Machine-learning estimates, not calculations

[surrogate r²SCAN+rVV10] cubic lanthanum tristannide (110) on tetragonal AlInAs₂ (112) [zincblende (110)] (remark: this method failed a lab check: work of separation): work of separation = 1 J m⁻²